A fitted model's guesses for possibly hypothetical materials:

P$_{2}$Ra$_{3}$S$_{8}$ (space group R-3m); ML-DFT (r2SCAN); electron effective mass 0.52 m0
CrFe$_{3}$Ir$_{4}$V$_{3}$Y$_{5}$Zr$_{4}$ (space group Amm2); ML-DFT (r2SCAN); shear modulus G 48.1 GPa
cubic NaF (100) deposited on tetragonal AgGaSe$_{2}$ (103); ML-r²SCAN+rVV10 (remark: this method failed a lab check); work of separation (WoS) 0.24 J m-2
rhombohedral NaHoS$_{2}$ (10-14)/tetragonal ZnGeP$_{2}$ (101) interface; ML-r²SCAN+rVV10 with HSE06 band edges (remark: 4f levels left out); VBO (NaHoS$_{2}$ relative to ZnGeP$_{2}$) -1.27 eV
Au(001) on HfSi2(101) (C49 structure); ML-r²SCAN+rVV10 (remark: this method failed a lab check); interfacial cleavage energy 2.74 J m-2
glassy Se$_{0.47}$Ge$_{0.44}$S$_{0.09}$; ML-r²SCAN+rVV10 (remark: a learned potential made the glass); tensile modulus 25.8 GPa
NbRh/Ge (111) Schottky contact; ML-r²SCAN with HSE06 band edges (remark: this method failed a lab check); electron Schottky barrier 0.57 eV
4H-SiC/La$_{2}$Sr$_{2}$O$_{5}$ interface; ML-r²SCAN with hybrid band edges (remark: a learned potential made the glass; this method failed a lab check); conduction-band offset ΔE$_{c}$ (barrier for electrons) -0.39 eV